Approximate values from a learned model (not calculations):

olivine-type NaSmGeO₄; ML-r2SCAN; maximum phonon gap 137 cm-1
cubic ZrNi₅ (F-43m, no. 216); ML-r2SCAN; maximum phonon gap 14 cm-1
tetragonal IrSn₃O₈ (I-42m, no. 121); ML-r2SCAN; maximum phonon gap 35 cm-1
tetragonal LaAsO₄ (I4₁md, no. 109); ML-r²SCAN+U; maximum phonon gap 151 cm-1
Cu2MgSnN2S2 (C2); ML-r2SCAN; maximum phonon gap 100 cm-1
tetragonal MnDy (P4/mmm, no. 123); ML-r2SCAN; maximum phonon gap 2 cm-1
CsAl21In7 (Pmmn); ML-r2SCAN; maximum phonon gap 19 cm-1
orthorhombic BeBi₂Sb₂PbF₂₄ (Pnma, no. 62); ML-r²SCAN+rVV10; maximum phonon gap 120 cm-1
trigonal Sr₃ZrGe₂O₉ (P-3m1, no. 164); ML-r2SCAN; maximum phonon gap 81 cm-1
triclinic PrSc₂O₄Cl (P1, no. 1); ML-r2SCAN; maximum phonon gap 4 cm-1
monoclinic KRbRa₂H₂N₈O₂ (C2/c, no. 15); ML-r²SCAN+rVV10; maximum phonon gap 1733 cm-1
rhombohedral AgSiAsS (R3m, no. 160); ML-r2SCAN; maximum phonon gap 81 cm-1
triclinic Ni₂As₂O₇ (P1, no. 1); ML-r²SCAN+U; maximum phonon gap 145 cm-1
Bi2MoSe6 (C2/c); ML-r2SCAN; maximum phonon gap 29 cm-1
monoclinic NaLi₂GdBi₂ (Cm, no. 8); ML-r²SCAN+rVV10; maximum phonon gap 60 cm-1
tetragonal Lu₂Ge₂O₇ (P4/ncc, no. 130); ML-r2SCAN; maximum phonon gap 122 cm-1